Machine-learning estimates, not calculations

With estimated r²SCAN+rVV10, we obtain for tetragonal TaRu(110) with an orthorhombic BaAg<sub>2</sub>(112) overlayer a work of separation of 2.3 J/m^2. Calculations on cubic Laves phase PrMg<sub>2</sub>(111) with a tetragonal dihafnium silicide (211) overlayer with estimated r²SCAN+rVV10 yield a work of separation of 2.3 J/m^2.